Machine-learning estimates, not calculations

ML-predicted r2SCAN+rVV10 predicts that the orthorhombic Cu$_2$SnTe$_3$(101)/rhombohedral YOF(0001) interface (remark: this method failed a lab check: work of separation) has an ideal work of separation (W$_{sep}$) of 0.3 J/m^2.

ML-predicted r2SCAN+rVV10 predicts that the rhombohedral Ba$_3$Nb$_2$O$_8$(0001)/orthorhombic Ag$_2$SeO$_4$(001) interface has an ideal work of separation (W$_{sep}$) of 0.5 J/m^2.